Surrogate-model predictions

According to estimated r2SCAN+rVV10, orthorhombic PdS2(001) on top of orthorhombic SiS2(010) has an interface separation energy of 0.28 J m-2.

According to estimated r2SCAN+rVV10, L12 ScRh3(100) on top of orthorhombic AlInN2(100) [wurtzite (11-20)] (remark: this method failed a lab check: work of separation) has an interface separation energy of 3.27 J m-2.